film of RbDyO2 (0001) on LaSn3 (100) by ML-r2SCAN+rVV10 (remark: this method failed a lab check) -> work of separation W_sep 0.32 J/m^2